* Fd-3m Ti2C (100)/R-3m RbNdO2 (10-14) stack: ML-r2SCAN+rVV10 with HSE06 band edges (remark: this method failed a lab check; 4f levels left out) electron Schottky barrier 0.80 eV
* I41/amd Sn (110)/I4/mmm Ba4Sb2O (001) stack: ML-r2SCAN+rVV10 with HSE06 band edges (remark: this method failed a lab check) electron Schottky barrier 0.51 eV
* Im-3m Mo(110) on Pbcn MgNb2O6(110), fit 4: ML-r2SCAN+rVV10 with HSE06 band edges (remark: this method failed a lab check) electron Schottky barrier 0.95 eV
* Pm-3m PaIr3(110) on P21/c HfO2(11-1), fit 2: ML-r2SCAN+rVV10 with HSE06 band edges (remark: this method failed a lab check) electron Schottky barrier 2.03 eV